Estimated by a model fitted to DFT

4H-SiC, pair made of a sulfur dopant on a carbon site and a nitrogen dopant on a silicon site by ML-predicted HSE06 (remark: shallow levels aren't counted) → transition level ε(+/2+) measured from the VBM 0.75 eV